Surrogate-model predictions for known or invented materials.

We ran ML-r²SCAN shifted to the HSE06 gap on CdTiBi2O6 (space group Pm) and found that its birefringence at a wavelength of 589 nm is 0.108.
When CaAgAlF6 (space group P-31c) is calculated with ML-r²SCAN shifted to the HSE06 gap, the birefringence at a wavelength of 589 nm is 0.0105.
When Si28H10F10 (space group P-1) is calculated with ML-r²SCAN+rVV10 shifted to the HSE06 gap, the birefringence at a wavelength of 589 nm is 0.54.
When PuH4PtBr4 (space group P-42m) is calculated with ML-r²SCAN+rVV10 shifted to the HSE06 gap, the birefringence at a wavelength of 589 nm is 0.36.
When Na3TlF6 (space group P21/c) is calculated with ML-r²SCAN shifted to the HSE06 gap, the birefringence at a wavelength of 589 nm is 0.0099.
We ran ML-r²SCAN+U+rVV10 shifted to the HSE06 gap on CsCd4Cl9 (space group I41/a) and found that its birefringence at a wavelength of 589 nm is 0.0069.
When TiSiTe4 (space group Cmc21) is calculated with ML-r²SCAN+rVV10 shifted to the HSE06 gap, the birefringence at a wavelength of 589 nm is 0.77.
We ran ML-r²SCAN+U shifted to the HSE06 gap on Na2SnO3 (space group R3) and found that its birefringence at a wavelength of 589 nm is 0.036.
We ran ML-r²SCAN+rVV10 shifted to the HSE06 gap on Rb2InBrF6 (space group I4/mmm) and found that its birefringence at a wavelength of 589 nm is 0.193.
When K2ZrZnSe2S2 (space group Pmn21) is calculated with ML-r²SCAN+rVV10 shifted to the HSE06 gap, the birefringence at a wavelength of 589 nm is 0.34.
We ran ML-r²SCAN+U shifted to the HSE06 gap on LiReO4 (space group P42/nmc) and found that its birefringence at a wavelength of 589 nm is 0.0121.
When KNa2LiH4 (space group Cmcm) is calculated with ML-r²SCAN shifted to the HSE06 gap, the birefringence at a wavelength of 589 nm is 0.0095.
When SrVO3F (space group R3) is calculated with ML-r²SCAN shifted to the HSE06 gap, the birefringence at a wavelength of 589 nm is 0.133.
When C19H12BrAs (space group C2/c) is calculated with ML-r²SCAN+rVV10 shifted to the HSE06 gap, the birefringence at a wavelength of 589 nm is 0.34.
We ran ML-r²SCAN+U shifted to the HSE06 gap on kotoite-type Co3(BO3)2 and found that its birefringence at a wavelength of 589 nm is 0.051.
When SrIn2Te2Se2 (space group P212121) is calculated with ML-r²SCAN+rVV10 shifted to the HSE06 gap, the birefringence at a wavelength of 589 nm is 0.37.
We ran ML-r²SCAN+rVV10 shifted to the HSE06 gap on C12H10N4S6 (space group C2/c) and found that its birefringence at a wavelength of 589 nm is 0.69.
When Rb3IF8 (space group I4/mmm) is calculated with ML-r²SCAN shifted to the HSE06 gap + SOC, the birefringence at a wavelength of 589 nm is 0.0062.
When ScPaMn6B2O14 (space group R3m) is calculated with ML-r²SCAN+U shifted to the HSE06 gap, the birefringence at a wavelength of 589 nm is 0.220.
When FrIBr3 (space group C2/m) is calculated with ML-r²SCAN+rVV10 shifted to the HSE06 gap, the birefringence at a wavelength of 589 nm is 1.81.
We ran ML-r²SCAN shifted to the HSE06 gap on Nd10As3SeBr2O20 (space group P1) and found that its birefringence at a wavelength of 589 nm is 0.084.
When Na2CeAcSe4 (space group P2/m) is calculated with ML-r²SCAN+rVV10 shifted to the HSE06 gap, the birefringence at a wavelength of 589 nm is 0.111.
When C8H4F4N2O4 (space group C2/c) is calculated with ML-r²SCAN+rVV10 shifted to the HSE06 gap, the birefringence at a wavelength of 589 nm is 0.42.
We ran ML-r²SCAN shifted to the HSE06 gap on BiSi2Se6 (space group P-1) and found that its birefringence at a wavelength of 589 nm is 0.54.